Estimates, from a fitted model

# ML-estimated thermal conductivity [W m⁻¹ K⁻¹]; ML-estimated shear modulus [GPa]; ML-estimated formation enthalpy [eV/atom]; ML-estimated Debye temperature [K]
Bi2Er6Ni: 3.4, 29, -0.64, 186
CuCr1.73Sn0.27S4: 1.9, 37, -0.77, 330
Al2HgTe4: 1.2, 18, -0.50, 182
SbTiMn: 9, 50, -0.43, 322
SrCr2B2: 9, 65, -0.22, 451
In4SnSe7: 0.78, 15, -0.58, 179
CaNi(SiS3)2: 2.0, 24, -1.11, 326
Ti(SeS3)2: 1.6, 10, -0.50, 205
Cs6Sr6Ga6Ge3N16: 1.5, 36, -0.63, 309
RbZrSbS4: 0.9, 15, -1.23, 210
Ca0.95Mg0.05CO3: 2.4, 35, -2.52, 502
PrH2ClO2: 1.6, 31, -2.34, 349
hexagonal CaPt (#187): 90, 31, -0.85, 227
BiCoK: 2.4, 12, -0.13, 150
OGeS6: 2.2, 9, -0.33, 221
rhombohedral Ca13Ti10H12O34F10 (#148): 2.3, 36, -3.00, 454
RhAs0.85Te0.15O4: 6.7, 51, -1.21, 399
TmCoSb: 2.4, 52, -0.74, 274
Sb2S2.95Se0.05: 1.1, 16, -0.29, 212
orthorhombic Ca3H2Mg (#63): 47, 19, -0.32, 372
PdSe1.9S0.1: 9, 21, -0.27, 200
rhombohedral MnSrTe3 (#148): 0.9, 17, -0.95, 178
SbV3O9: 3.0, 39, -2.22, 411
SmSi12Os4: 10, 110, -0.42, 487
Zn2SiS2Se2: 2.0, 26, -0.87, 284
Cs3Pr2B3O9: 1.3, 21, -2.91, 250
MgBe2TeAs4: 11, 37, -0.34, 343
MnVCoO4: 2.9, 45, -2.06, 444
cubic Fe2.24Co0.6O4 (#227): 7.5, 63, -1.64, 535
TiC4 (I41/amd): 54, 160, -0.13, 956
Ir3Sn2S2: 5.2, 65, -0.41, 264
Ba3Ga10Si3Se18S6: 0.65, 21, -1.07, 238